formula  space group  system  method  remark  result
BaY₂TiI₂O₁₃  C2/c, #15  -  ML-r2SCAN+rVV10  -  CBM effective mass 1.15 m₀
film of tetragonal MgF₂(110) on hexagonal WS₂(0001)  -  -  ML-r2SCAN+rVV10 with HSE06 band edges  -  valence-band offset (MgF₂ minus WS₂) -5.99 eV
RbMnF₃·2H₂O  P1̄, #2  -  ML-r2SCAN+U  -  bulk modulus 26.9 GPa
single-layer TiS₃ supported on Ru(101̄0)  -  -  ML-r2SCAN+rVV10  -  unrelaxed interfacial cleavage energy 4.37 J/m²
Y5W2O12  C2/m  W and Y on each other's sites, charge: 0  ML-r²SCAN  -  E_f (close antisite pair) 3.01 eV
CuPa₁₃O₃₃  C2/m, #12  -  ML-r²SCAN  -  formation energy -3.74 eV/atom
K₃NbSe₄  Pnma, #62  Ca_Nb  ML-r2SCAN+rVV10 with HSE06 band edges  further charges may be stable  (+1/0) charge transition level above the VBM 0.82 eV
K₅Ta₄Co₃S₁₃  P1, #1  -  ML-r²SCAN  -  G-modulus 12.4 GPa
Ge₃As₂Se₆  R3̄m, #166  (011̄5) surface  an ML model of the study of adsorption in HSE06+D4 (starting from r2SCAN+rVV10's structures)  -  O adsorption energy (HSE06+D4) 1.42 eV
Ba2Ca9Mg4OsO9  Cm  -  ML-r²SCAN  without LO-TO splitting  highest Γ-point phonon frequency 499 1/cm
ZnAl₂O₄  Fd3̄m, #227  N_O, in the growth that favours it most  ML-r2SCAN with HSE06 band edges  further charges may be stable  formation energy ΔE_f with the Fermi level at the center of the bandgap 2.51 eV
single-layer WSi₂N₄ supported on Au(110)  -  -  ML-r2SCAN+rVV10 with HSE06 band edges  this method failed a lab check  electron injection barrier 1.26 eV
InSi₄Ni₁₂B₂C  P6₃/mmc, #194  -  ML-GGA-PBEsol  -  G-modulus 78 GPa
a-Sn₀.₇₉Lu₀.₁₁Zr₀.₁O₁.₉₄  -  -  ML-r2SCAN with HSE06's shift  a learned potential made the glass; this method failed a lab check  predicted Tauc band gap 2.76 eV
Ga5As3Te3  Pmm2  -  ML-r²SCAN  -  m_h* 0.46 m₀
P4/nmm PaAs2(001) on I-42d ZnGeP2(110), fit 2  -  -  ML-r2SCAN+rVV10 with HSE06 band edges  this method failed a lab check  electron injection barrier 1.17 eV
amorphous silicon titanium lanthanum oxide (Si0.8Ti0.11La0.09O1.955)  -  -  an ML model of a learned potential  -  mass density 2.60 g/cc
Sr4PdSe3  P-6m2  -  ML-DD-r2SCANH with spin-orbit coupling  -  predicted VBM–CBM gap 1.53 eV
Hf₂C₃In₂  R3m, #160  -  ML-r²SCAN  -  free-carrier plasma frequency 3.74 eV
Li₂CaSe₂  P3̄m1, #164  -  ML-r2SCAN+rVV10  -  formation energy -1.78 eV/atom
SrCaAuSb  P4/nmm, #129  (0 0 1) surface  ML-r²SCAN  -  ionization potential (IP) 3.19 eV
BaRu2Ge2  I4/mmm  (001) surface  ML-r²SCAN  -  r²SCAN adsorption energy of H₂O -0.72 eV
RuSe deposited on Al₂O₃  -  -  ML-r²SCAN  a learned potential made the glass; this method failed a lab check  WF_eff 4.52 eV
film of orthorhombic La₄O₄Se₃(100) on tetragonal BaTiO₃(210)  -  -  ML-r2SCAN+rVV10 with HSE06 band edges  -  valence-band offset (La₄O₄Se₃ minus BaTiO₃) 1.43 eV
Ba₃Cd₂As₄  C2/m, #12  (1 1 0) surface  ML-RPBE  -  OOH adsorption energy (RPBE) 2.39 eV
film of antiperovskite K₃OI(110) on trigonal Rb₂PtC₂(101̄0)  -  -  ML-r2SCAN+rVV10 with HSE06 band edges  -  valence-band offset (K₃OI minus Rb₂PtC₂) -0.53 eV
β-Al₀.₂₅In₀.₂₅Ga₁.₅O₃/β-Al₀.₇₅In₀.₅Ga₀.₇₅O₃ heterojunction grown on β-In₀.₂₅Ga₁.₇₅O₃(010)  -  -  an ML model of a dielectric-dependent hybrid with spin–orbit coupling  this method failed a lab check  valence-band offset (β-Al₀.₂₅In₀.₂₅Ga₁.₅O₃ minus β-Al₀.₇₅In₀.₅Ga₀.₇₅O₃) 0.00 eV
CuSn(SeO4)2  P-1  -  ML-r2SCAN+U  -  formation energy -1.01 eV/atom
YHPdTe  Pm, #6  -  ML-r2SCAN+rVV10  -  m_h* 0.35 m₀
Mg₁₀FeO₁₁  P1̄, #2  (1 0 0) surface  ML-r2SCAN+U  -  surface formation energy 1.01 J/m²
AgCuTi₂Au₂Si₂Te₈  P2, #3  -  ML-r²SCAN  -  κ_L (avg., isotopically pure, 300 K, r2SCAN-BTE) 0.53 W m⁻¹ K⁻¹
TiN(001) on MgCO3(10−14) (calcite structure)  -  -  ML-r2SCAN+rVV10 with HSE06 band edges  -  electron injection barrier 1.39 eV